Estimates from a network trained on simulations (not simulated directly).

Within ML-r²SCAN+rVV10, InGe2S3 (space group P-4m2) is found to have a ΔH_f of -0.31 eV atom⁻¹.